{"compound": "Mn4Co8Al3Ge", "space_group": "Cmc21", "system": "Co and Al on each other's sites, charge: 0", "method": "ML-r2SCAN", "formation energy of a close antisite pair [eV]": 0.60}
{"compound": "PtBiSe", "space_group": "P213", "method": "ML-r2SCAN+rVV10, from the Fermi surface", "mean plasma frequency [eV]": 3.35}
{"compound": "CaHfO3/CaTiO3 heterojunction, (001) orientation, at the in-plane lattice constant of SrTiO3", "method": "an ML model of a dielectric-dependent hybrid with spin–orbit coupling", "remark": "this method failed a lab check", "valence band offset of CaHfO3 with respect to CaTiO3 [eV]": -0.44}
{"compound": "Bi4CsF13", "space_group": "C2/c", "method": "ML-r2SCAN+U and HSE06", "electronic contribution to the dielectric constant": 3.02}
{"compound": "amorphous Co0.61B0.25P0.14 alloy", "method": "ML-r2SCAN", "remark": "a learned potential made the glass", "volumetric mass density [g/cm^3]": 7.52}
{"compound": "PtTa2NaBr2ClO6", "space_group": "P-1", "method": "ML-r2SCAN+rVV10", "E_f [eV per atom]": -2.09}
{"compound": "Lu2W3O12 (lutetium tungstate)", "space_group": "Ia-3d", "method": "ML-r2SCAN", "electron effective mass [m_0]": 1.75}
{"compound": "V2Ni3SnP8", "space_group": "R3m", "method": "ML-PBEsol with spin–orbit coupling", "electrical resistivity at 300 K [uOhm cm]": 59}
{"compound": "KTa0.5Sb0.5O3/BiInO3 on BiInO3(001)", "method": "an ML model of a dielectric-dependent hybrid with spin–orbit coupling", "remark": "this method failed a lab check", "valence band offset of KTa0.5Sb0.5O3 with respect to BiInO3 [eV]": -0.90}
{"compound": "Bi2PbNa4S6", "space_group": "P1", "method": "ML-r2SCAN", "hole effective mass m_p* [m_0]": 0.69}
{"compound": "P41212 SiO2(001) on Fm-3m Cs2TeCl6(100), fit 3", "method": "ML-r2SCAN+rVV10", "remark": "this method failed a lab check", "W_sep [J/m^2]": 0.64}
{"compound": "Rh(111) on Ta-terminated tungsten carbide-type TaN(10−12)", "method": "ML-r2SCAN+rVV10", "remark": "this method failed a lab check", "W_sep [J/m^2]": 5.23}